Cu2PtIn2 (P-421m)
functional: ML-r²SCAN
formation enthalpy: -0.24 eV per atom

TaMnSb (#216)
functional: ML-r²SCAN
formation enthalpy: 0.00 eV per atom

(110)-oriented Sr(NO3)2 surface (#14)
functional: ML-r²SCAN+U
surface formation energy: 0.28 J/m²

Cs3Mg2NbO6 (#12)
functional: ML-r²SCAN
hole effective mass: 2.76 m0

a-Zr28.6Al8.5O48.4N14.5
functional: ML-r²SCAN with HSE06's shift
remark: a learned potential made the glass; this method failed a lab check
estimated optical band gap (Tauc): 3.69 eV

Al13N18 (#189)
functional: ML-r²SCAN
incompressibility: 188 GPa

Fe2Co5Ga (#123)
functional: ML-r²SCAN
estimated VBM–CBM gap: 0.00 eV

a-Si28.3Ge3.4La2O66.3
functional: ML-r²SCAN+rVV10
remark: a learned potential made the glass
gravimetric density: 2.62 g/cc

Zn(0001) on a Ti-terminated Ti5Si3(0001) substrate
functional: ML-r²SCAN+rVV10
remark: this method failed a lab check
ideal work of separation: 2.69 J/m²

Ga2HfBr6 (P-31m)
functional: ML-r²SCAN+rVV10
conduction-band effective mass: 3.4 m0

Fm-3m ScSe(100) on Ia-3 Y2O3(110)
functional: ML-r²SCAN+rVV10 with HSE06 band edges
remark: this method failed a lab check
electron barrier height: 1.00 eV

NbNi14Al (#123)
functional: ML-r²SCAN
estimated VBM–CBM gap: 0.00 eV